Within ML-GW (G0W0 from HSE06), PtCoBi (Pbca) is found to have an estimated band gap of 0.10 eV. CaLuO4B (Pnma) was studied in ML-GW (G0W0 from r2SCAN), where its estimated band gap equals 7.01 eV. Within ML-hybrid DFT (HSE06), Bi2VAl2ZrCl14 (P21/c) is found to have an estimated band gap of 2.34 eV. Within ML-HSEsol, MgSnS2O8 (P21) is found to have an estimated band gap of 5.54 eV. Within ML-GW (G0W0 from HSE06), Ag3Mg2SbO6 (P63/mcm) is found to have an estimated band gap of 3.11 eV. Within ML-hybrid DFT (HSE06), Ra2Sr2NbBiTe4S4 (P-1) is found to have an estimated band gap of 1.31 eV. Within ML-hybrid DFT (HSE06), Ge4Mo3N9 (C2) is found to have an estimated band gap of 0.39 eV. Within ML-hybrid DFT (HSE06), Ag2InScS4 (I-42m) is found to have an estimated band gap of 2.41 eV. Within ML-hybrid DFT (HSE06), Sc4Y12Si3Te7S4 (R3m) is found to have an estimated band gap of 0.00 eV. Within ML-hybrid DFT (HSE06), AlIn2As3 (Cmc21) is found to have an estimated band gap of 1.28 eV. RuScTe (F-43m) was studied in ML-hybrid DFT (HSE06), where its estimated band gap equals 0.00 eV. Within ML-HSE06+D3, AgCuMg2O6 (P-1) is found to have an estimated band gap of 1.57 eV. Within ML-hybrid DFT (HSE06), CuSc2Pt9 (P4/mmm) is found to have an estimated band gap of 0.00 eV. Within ML-hybrid DFT (HSE06), ScPbH3CO3 (R-3) is found to have an estimated band gap of 4.41 eV. Within ML-hybrid DFT (HSE06), YCrP3 (Pmc21) is found to have an estimated band gap of 0.00 eV. Within ML-hybrid DFT (HSE06), Ga8Pt3La3 (C2/m) is found to have an estimated band gap of 0.00 eV. GeMg2WN4 (Pbca) was studied in ML-DD-RSH-CAM with spin-orbit coupling, where its estimated band gap equals 2.67 eV. Within ML-hybrid DFT (HSE06), ZrTl2Br4F2 (C2/m) is found to have an estimated band gap of 3.74 eV. MoTaFeO7 (Cmc21) was studied in ML-DD-r2SCANH with spin-orbit coupling, where its estimated band gap equals 3.73 eV. Within ML-hybrid DFT (HSE06), Bi3SnTa2 (C2221) is found to have an estimated band gap of 0.00 eV. YBiO3 (R-3c) was studied in ML-hybrid DFT (HSE06), where its estimated band gap equals 3.93 eV. Within ML-hybrid DFT (HSE06), Hg2Cd2Te3Se (P6/mmm) is found to have an estimated band gap of 0.38 eV. Within ML-evGW0, SeO3 (P21/c) is found to have an estimated band gap of 5.60 eV. Within ML-hybrid DFT (HSE06), NaAg5F6 (C2/m) is found to have an estimated band gap of 1.70 eV. CdLi2SiTe4 (I-4) was studied in ML-HSEsol, where its estimated band gap equals 2.45 eV. SnPb4Se5 (R-3m) was studied in ML-hybrid DFT (HSE06), where its estimated band gap equals 0.43 eV. NiTe8Pd4Rh (P-42m) was studied in ML-hybrid DFT (HSE06), where its estimated band gap equals 0.00 eV. Within ML-hybrid DFT (HSE06), Hf2Sc6Sr3Te16 (P-3m1) is found to have an estimated band gap of 1.01 eV. LiSrKB3HO7 (Pna21) was studied in ML-hybrid DFT (HSE06), where its estimated band gap equals 6.47 eV. Ga2ZnCuSi3BC8 (Pc) was studied in ML-DD-RSH-CAM with spin-orbit coupling, where its estimated band gap equals 2.18 eV. Within ML-DD-r2SCANH with spin-orbit coupling, CdCuAuGeSe4 (I-4) is found to have an estimated band gap of 0.41 eV. Sn2CdMgAs4 (F-43m) was studied in ML-HSE06 with spin-orbit coupling, where its estimated band gap equals 0.36 eV.